Machine-learning estimates, not calculations

Compound	Functional	Remark	Work of separation (WoS) [J/m^2]
Cc Cu2GeS3(010) on I-42d CuGaS2(110)	estimated r2SCAN+rVV10	-	1.37
Pm-3n Nb3Pt(111) on Im-3m V(111)	estimated r2SCAN+rVV10	-	5.46
P4/nmm HfSiS(001)/Cmcm ZrSi2(010) interface	estimated r2SCAN+rVV10	-	2.4
F-43m ThNiSn(110)/I-42m Cu2HgGeS4(110) interface	estimated r2SCAN+rVV10	-	2.13
P-1 Bi4O7(010)/Fm-3m Na2S(111) interface	estimated r2SCAN+rVV10	-	1.01
Pnma TiB(001) on Pnnm RuP2(101)	estimated r2SCAN+rVV10	this method failed a lab check: work of separation	4.47
P42/mnm NiF2(100) on Pm-3m RbCaF3(110)	estimated r2SCAN+rVV10	-	1.01
P21/m TaSe3(001) on Pm-3m Ni3Ge(110)	estimated r2SCAN+rVV10	-	2.5
I4/mcm SrS2(112) on Fm-3m LuN(100)	estimated r2SCAN+rVV10	-	0.77
Fm-3m Cu(110) on P-62m Pd2Ge(10-10)	estimated r2SCAN+rVV10	-	3.16
I41/amd YSi2(001) on I-4 ZnGa2Te4(100)	estimated r2SCAN+rVV10	this method failed a lab check: work of separation	0.4
P63/mmc AuSn(10-10) on R-3c TeO3(11-20)	estimated r2SCAN+rVV10	this method failed a lab check: work of separation	2.5